Machine-learning estimates, not calculations

{"compound": "Ge", "space_group": "Fd-3m", "system": "vacancy-mediated P diffusion, diamond-cubic, on Ge's site, paired with a vacancy of Ge, charge -2", "method": "ML-HSE06", "migration barrier [eV]": 1.26}
{"compound": "3C-SiC", "system": "W_int carrying total charge +2", "method": "ML-predicted r2SCAN", "hopping barrier for long-range diffusion [eV]": 2.16}
{"compound": "tetragonal ZrO2", "system": "Zr-site Ca with an adjacent Zr vacancy with charge -6", "method": "surrogate r2SCAN", "migration barrier [eV]": 2.98}
{"compound": "GeO2", "system": "Fe on interstitial sites with charge +3, rutile", "method": "ML-HSE06", "activation energy for migration [eV]": 0.72}
{"compound": "CaF2", "space_group": "Fm-3m", "system": "S_F bound to a nearest-neighbour F vacancy, q = 0, fluorite-type", "method": "ML-predicted r2SCAN", "migration barrier [eV]": 1.76}